Machine-learning estimates, not calculations

When P6_3/mmc titanium aluminum carbide 312 (0001) covered by P-3m1 tantalum hemicarbide (0001) is calculated with ML-predicted r²SCAN+rVV10, the ideal work of separation is 5.46 J/m².
We ran ML-predicted r²SCAN+rVV10 on the lanthanum gallate (100)–tin(100) interface (remark: this method failed a lab check: a work of adhesion's change between two substrates) and found that its ideal work of separation is 0.8 J/m².
When P3_121 bismuth phosphate (0001) covered by R-3m CuRhO2(10-14) is calculated with ML-predicted r²SCAN+rVV10, the ideal work of separation is 0.96 J/m².
When P-3m1 calcium iodide (0001) covered by P6_3/mmc trititanium aluminide (0001) is calculated with ML-predicted r²SCAN+rVV10 (remark: this method failed a lab check: work of separation), the ideal work of separation is 0.29 J/m².